Task: estimate the ML model of a dielectric-dependent hybrid + spin-orbit coupling result for the NaNbO3–K0.5Ag0.5Nb0.75Sb0.25O3 heterointerface on Ba0.5Ca0.5TiO3(001) (remark: this method failed a lab check).
Answer: electron barrier from the first layer into the second -0.20 eV

Task: estimate the ML-r2SCAN+rVV10 result for Rb2GeOSe2 [C2/m, #12].
Answer: energy of formation -1.35 eV per atom

Task: estimate the ML-r2SCAN+rVV10 result for Bi4SbP2 [Cmc21, #36].
Answer: plasma frequency 2.79 eV

Task: estimate the ML-r²SCAN result for the (100) surface plane of MnRh3 [Pm-3m, #221].
Answer: work function 4.62 eV

Task: estimate the ML-r²SCAN result for MgTaNb7Sb3 [P3m1, #156].
Answer: plasma frequency 2.64 eV

Q: What does ML-HSE give for CuTiON [R3m, #160]?
A: The estimated band gap is 1.85 eV.

Q: What does ML-r2SCAN+rVV10 give for Fm-3m Co2FeSi(111) on F-43m GaAs(110) (remark: this method failed a lab check)?
A: The work of separation is 2.63 J/m².

Q: What does ML-DD-RSH-CAM give for Bi on the Ge site in germanium dioxide [P3121, #152] (remark: further charges may be stable)?
A: The transition level above valence band (0/-1) is 5.17 eV.

Q: What does ML-r2SCAN with HSE06 band edges give for a substitutional Sb dopant in germanium [P63/mmc, #194] (remark: further charges may be stable)?
A: The transition level above valence band (+1/0) is 0.48 eV.

Q: What does ML-r²SCAN give for a-Co53B19Zr17Fe11 (remark: a learned potential made the glass)?
A: The density is 7.77 g/cm³.

Task: estimate the ML-r²SCAN result for La2PdAuZn4 [Amm2, #38].
Answer: shear modulus 24.9 GPa

Task: estimate the ML-r2SCAN+rVV10 result for a Ni3B(001) (Pnma)/InN(11-20) (P63mc) stack (remark: this method failed a lab check).
Answer: work of separation 2.93 J/m²

Q: What does ML-r2SCAN+rVV10 give for La3ZrAs4 [Cmmm, #65]?
A: The mean linear thermal expansion at 300 K is 9.7 ppm/K.

Task: estimate the ML-RPBE result for the (01-12) surface of NbV3Cr4Al4 [P-3m1].
Answer: adsorption energy of H by RPBE -0.83 eV

Task: estimate the ML-r²SCAN result for non-crystalline Si0.81Mg0.19O1.32N0.33 (remark: a learned potential made the glass).
Answer: estimated gap with tail states 3.74 eV

Q: What does ML-r²SCAN give for a neutral Mn vacancy in Mn2CuZn6 [C2/m, #12] (in the manganese-rich limit)?
A: The defect formation energy is 0.67 eV.

Q: What does ML-r²SCAN give for one scandium and one molybdenum atom with their lattice sites swapped in orthorhombic scandium molybdate (charge: 0)?
A: The energy to exchange two nearby atoms is 5.09 eV.

Q: What does ML-r²SCAN give for non-crystalline La2O3-SiO2-TiO2 (31 mol% TiO2 and 29 mol% La2O3, balance SiO2) (remark: a learned potential made the glass)?
A: The static dielectric constant is 17.4.

Q: What does an ML model of a learned potential give for amorphous Mg51Se49 oxynitride with 6% N?
A: The density is 3.52 g/cm³.

Q: What does ML-r2SCAN+rVV10 give for monolayer Bi2Se3 on Ru(0001)?
A: The unrelaxed work of separation is 2.11 J/m².

Q: What does ML-r2SCAN+rVV10 give for In2GeTe [I-42d] (temperature: 300)?
A: The mean lattice thermal conductivity with one isotope of each element at 300 K by the Boltzmann equation in r2SCAN is 5.6 W/(m K).

Q: What does an ML model of the study of adsorption in HSE06 (starting from r2SCAN's structures) give for the (0001) surface of TaRu3 [P63/mmc]?
A: The adsorption energy of S by HSE06 is -2.67 eV.

Task: estimate the ML-r2SCAN on a learned potential's paths result for Si migration by the vacancy mechanism in Ti4GeSi3 [P21/m] (path: the easiest).
Answer: migration barrier 0.90 eV

Q: What does ML-r²SCAN give for the (103) surface plane of CaInSnPd3Au3 [P4/mmm, #123]?
A: The work function is 4.15 eV.